ML estimates for known or invented materials (not calculations)

Calculations on diamond(111) with an YRh overlayer with ML-r2SCAN yield an interfacial energy of 2.82 J/m2.

Calculations on ZnO(0001) with a Ca<sub>5</sub>Sb<sub>3</sub> overlayer with ML-r2SCAN yield an interfacial energy of -1.53 J/m2.